Machine-learning estimates, not calculations

| crystal | theory | remark | result |
|---|---|---|---|
| YP (100) [Fm-3m]/TiAl (110) [P4/mmm] | estimated r2SCAN+rVV10 | - | work of separation (WoS) 2.14 J m⁻² |
| Ce (111) on a Mn5Si3-type Ti5Si3 (10−10) substrate | estimated r2SCAN+rVV10 | this method has passed no lab check, and failed one on pairs that react | interfacial cleavage energy 2.77 J m⁻² |
| HfH2 (101) [I4/mmm]/Pd3Te2 (010) [Cmcm] | estimated r2SCAN+rVV10 | - | work of separation (WoS) 2.01 J m⁻² |
| YbSi2 (10-11) [P6/mmm]/Ru5Si3 (010) [Pbam] | estimated r2SCAN+rVV10 | - | work of separation (WoS) 3.61 J m⁻² |
| Ta2B (001) [I4/mcm]/ZnCr2O4 (100) [Fd-3m] | estimated r2SCAN+rVV10 | this method failed a lab check: work of separation | work of separation (WoS) 4.41 J m⁻² |
| HoTe (100) [Fm-3m]/Nb4N5 (100) [I4/m] | estimated r2SCAN+rVV10 | - | work of separation (WoS) 1.89 J m⁻² |
| Hf2S (0001) [P6_3/mmc]/AlN (11-20) [P6_3mc] | estimated r2SCAN+rVV10 | this method failed a lab check: work of separation | work of separation (WoS) 2.76 J m⁻² |
| MgTi2O5 (001) [Cmcm]/Si2N2O (100) [Cmc2_1] | estimated r2SCAN+rVV10 | - | work of separation (WoS) 2.78 J m⁻² |
| ScRh3 (110) [Pm-3m]/Ca2GeO4 (010) [Pnma] | estimated r2SCAN+rVV10 | this method failed a lab check: work of separation | work of separation (WoS) 1.62 J m⁻² |
| PdHg (110) [P4/mmm]/ThSe2 (100) [Pnma] | estimated r2SCAN+rVV10 | this method failed a lab check: work of separation | work of separation (WoS) 0.8 J m⁻² |
| P63/mmc Ru(10-10) on Immm Li2PdO2(011) | estimated r2SCAN+rVV10 | this method failed a lab check: work of separation | work of separation (WoS) 1.49 J m⁻² |
| Fm-3m LuS(100) on R-3m Bi3Se4(0001) | estimated r2SCAN+rVV10 | - | work of separation (WoS) 1.13 J m⁻² |
| Pm-3m FeNi3(100) on Pnnm RuSb2(010) | estimated r2SCAN+rVV10 | this method failed a lab check: work of separation | work of separation (WoS) 2.48 J m⁻² |
| ThNi2 (0001) [P6/mmm]/YZn (110) [Pm-3m] | estimated r2SCAN+rVV10 | - | work of separation (WoS) 3.72 J m⁻² |
| Ca (001) on a CuAl2-type Ni2B (101) substrate | estimated r2SCAN+rVV10 | this method has passed no lab check, and failed one on pairs that react | interfacial cleavage energy 2.81 J m⁻² |
| HoTe (100) [Fm-3m]/RuSi (100) [P2_13] | estimated r2SCAN+rVV10 | this method failed a lab check: work of separation | work of separation (WoS) 2.1 J m⁻² |